## In₀.₂₅Al₀.₀₆₂₅Ga₀.₆₈₇₅P/In₀.₀₆₂₅Ga₀.₉₃₇₅As₀.₈₇₅P₀.₁₂₅ heterojunction, (001) orientation, at the in-plane lattice constant of GaAs
ML-HSE06 + spin-orbit coupling results
remark: this method failed a lab check
VBM of In₀.₂₅Al₀.₀₆₂₅Ga₀.₆₈₇₅P relative to In₀.₀₆₂₅Ga₀.₉₃₇₅As₀.₈₇₅P₀.₁₂₅: -0.4 eV